Estimates, from a fitted model

Columns: ML-estimated band gap energy [electron volts]; ML-estimated formation enthalpy [eV/atom]; ML-estimated volume per atom [Å³]; ML-estimated incompressibility [gigapascals]
K5Ag6(BO2)11 = 3.3 -2.09 13.39 47.6
Rb$_6$SiSO$_8$ = 4.9 -2.23 19.12 36.2
NaNdSe$_2$ = 2.8 -1.90 27.0 38.6
CaZnSeO = 3.5 -2.05 18.87 70
Cs0.8Rb0.2PrS2 = 3.5 -2.10 31.1 40.4
NaSmO$_2$ = 5.4 -3.03 14.69 86
K$_{0.95}$Rb$_{0.05}$Cl = 8.3 -2.27 31.6 17.9
HfFe0.62Co0.38O3 = 2.4 -2.81 11.46 175